Fe(110) deposited on LiAlO₂(100) (γ-LiAlO2 type); ML-r2SCAN+rVV10 (remark: this method failed a lab check); ideal work of separation: 0.8 J/m²
Ag(111) deposited on B-terminated TaB₂(0001) (aluminium diboride type); ML-r2SCAN+rVV10 (remark: this method failed a lab check); ideal work of separation: 2.2 J/m²